Surrogate-model predictions

We ran estimated HSE on a B–Fe defect pair (B_Al–Fe_Al) in wurtzite aluminum nitride [No. 186] and found that its complex binding energy (neutral defects, positive if bound) is 0.15 eV.

When an Y–Li defect pair (Y_Hf–Li_i) in monoclinic hafnia is calculated with surrogate HSE, the complex binding energy (E_F at midgap, positive if bound) is 0.32 eV.

When migration of the Pt interstitial in tetragonal zirconium dioxide (+2 charge state) is calculated with estimated r²SCAN, the migration barrier is 2.23 eV.

We ran ML-HSE on a Fe–Mn defect pair (Fe_Ga–Mn_Ga) in hexagonal gallium nitride (remark: shallow levels aren't counted) and found that its donor level (0/+) above E_v is 0.92 eV.

When an In–Mn defect pair (In_Ca–Mn_i) in α-calcium fluoride is calculated with surrogate HSE, the complex binding energy (In_Ca^{+} + Mn_i^{0} ⇌ (In_Ca-Mn_i)^{+}, positive if bound) is 0.6 eV.

When a Cu–K defect pair (Cu_i–K_i) in low quartz (silica) is calculated with ML-estimated HSE, the complex binding energy (Cu_i^{2+} + K_i^{+} ⇌ (Cu_i-K_i)^{3+}, positive if bound) is -1.35 eV.

We ran ML-estimated r²SCAN on migration of the Ni interstitial in tetragonal STO (+2 charge state) and found that its migration barrier is 1.94 eV.

We ran ML-predicted HSE on a vacancy–Co defect pair (V_O–Co_i) in α-aluminum oxide (remark: shallow levels aren't counted) and found that its triple donor level (2+/3+) above E_v is 2.53 eV.

We ran ML-predicted HSE on a Ga–Li defect pair (Ga_As–Li_Ga) in zincblende gallium arsenide [No. 216] (remark: shallow levels aren't counted) and found that its double acceptor level (2-/-) above E_v is 0.83 eV.

We ran ML-estimated HSE on a F–Y defect pair (F_O–Y_In) in bixbyite indium(III) oxide [No. 206] and found that its complex binding energy (F_O^{+} + Y_In^{0} ⇌ (F_O-Y_In)^{+}, positive if bound) is 0.1 eV.

We ran ML-HSE on Al on Si's site next to Hf on Si's site in 4H-SiC [P63mc] and found that its complex binding energy (E_F at the CBM, positive if bound) is 0.02 eV.

We ran surrogate HSE on a Si–Be defect pair (Si_C–Be_i) in cubic carbon (C) [No. 227] and found that its complex binding energy (neutral defects, positive if bound) is 0.08 eV.